Machine-learning estimates, not calculations

Q: What does ML-predicted r²SCAN+rVV10 give for cubic Cu3NbS4(100) deposited on orthorhombic Bi2TeO6(010)?
A: The ideal work of separation is 0.8 J/m^2.

Q: What does ML-predicted r²SCAN+rVV10 give for Mg(0001) on TiO2-ended SrTiO3(001) (cubic perovskite structure) (remark: this method failed a lab check: a work of adhesion's change between two substrates)?
A: The ideal work of separation is 1.3 J/m^2.

Task: estimate the ML-predicted r²SCAN+rVV10 result for Pa-3 PdSb2(111) on P63/mmc Dy(0001).
Answer: ideal work of separation 3 J/m^2

Task: estimate the ML-predicted r²SCAN+rVV10 result for tetragonal CuAl2(101) deposited on cubic ScS(100).
Answer: ideal work of separation 1.2 J/m^2

Q: What does ML-predicted r²SCAN+rVV10 give for Pm-3m FeNi3(111) on Im-3m Cr(100)?
A: The ideal work of separation is 4.1 J/m^2.

Task: estimate the ML-predicted r²SCAN+rVV10 result for orthorhombic ScSi(111) deposited on orthorhombic Sr2Sn(100) (remark: this method failed a lab check: work of separation).
Answer: ideal work of separation 1 J/m^2

Q: What does ML-predicted r²SCAN+rVV10 give for tetragonal BaNb7O9(001) deposited on rhombohedral CuAlO2(01-12) (remark: this method failed a lab check: work of separation)?
A: The ideal work of separation is 1.2 J/m^2.

Task: estimate the ML-predicted r²SCAN+rVV10 result for antiperovskite Ti3AlN(111) deposited on cubic ZnSe(110) (remark: this method failed a lab check: work of separation).
Answer: ideal work of separation 2 J/m^2

Task: estimate the ML-predicted r²SCAN+rVV10 result for cubic Ca(111) deposited on tetragonal CsN3(100) (remark: this method failed a lab check: work of separation).
Answer: ideal work of separation 0.6 J/m^2

Q: What does ML-predicted r²SCAN+rVV10 give for cubic GaP(110) deposited on perovskite CaSnO3(100)?
A: The ideal work of separation is 1.5 J/m^2.

Task: estimate the ML-predicted r²SCAN+rVV10 result for rhombohedral NaInS2(10-14) deposited on cubic BeS(100).
Answer: ideal work of separation 0.7 J/m^2

Q: What does ML-predicted r²SCAN+rVV10 give for hexagonal MnAs(10-10) deposited on tetragonal PrOI(001) (remark: this method failed a lab check: work of separation)?
A: The ideal work of separation is 0.2 J/m^2.

Q: What does ML-predicted r²SCAN+rVV10 give for Ca(001) on a TaN-terminated Ta2N(10−11) (ε-Fe2N type) substrate (remark: this method has passed no lab check, and failed one on pairs that react)?
A: The ideal work of separation is 1.9 J/m^2.

Task: estimate the ML-predicted r²SCAN+rVV10 result for tetragonal CdSnAs2(101) deposited on orthorhombic SnS(100).
Answer: ideal work of separation 0.3 J/m^2

Q: What does ML-predicted r²SCAN+rVV10 give for P-3m1 BaMg2As2(0001) on Fd-3m C(111)?
A: The ideal work of separation is 1.5 J/m^2.

Q: What does ML-predicted r²SCAN+rVV10 give for bcc Li(111) deposited on monoclinic YTaO4(001) (remark: this method failed a lab check: work of separation)?
A: The ideal work of separation is 1.2 J/m^2.

Task: estimate the ML-predicted r²SCAN+rVV10 result for Na(110) on HfC(001) (rock salt structure) (remark: this method has passed no lab check, and failed one on pairs that react).
Answer: ideal work of separation 1.1 J/m^2

Q: What does ML-predicted r²SCAN+rVV10 give for rhombohedral Bi4Se3(0001) deposited on trigonal AgScSe2(10-12) (remark: this method failed a lab check: work of separation)?
A: The ideal work of separation is 0.4 J/m^2.

Q: What does ML-predicted r²SCAN+rVV10 give for orthorhombic Y3Ge5(001) deposited on hexagonal WC(10-10)?
A: The ideal work of separation is 2.8 J/m^2.

Task: estimate the ML-predicted r²SCAN+rVV10 result for orthorhombic SrCaSi(100) deposited on rhombohedral ZnTiO3(0001).
Answer: ideal work of separation 2.2 J/m^2

Task: estimate the ML-predicted r²SCAN+rVV10 result for orthorhombic MgB4(100) deposited on cubic PbSe(111).
Answer: ideal work of separation 0.8 J/m^2

Q: What does ML-predicted r²SCAN+rVV10 give for tetragonal Ti5Se4(100) deposited on rock-salt LaBi(100)?
A: The ideal work of separation is 0.5 J/m^2.

Task: estimate the ML-predicted r²SCAN+rVV10 result for trigonal MgI2(0001) deposited on trigonal Se(10-10).
Answer: ideal work of separation 0.2 J/m^2

Task: estimate the ML-predicted r²SCAN+rVV10 result for Pnnm Zr2Se(110) on Fm-3m Co(110).
Answer: ideal work of separation 4 J/m^2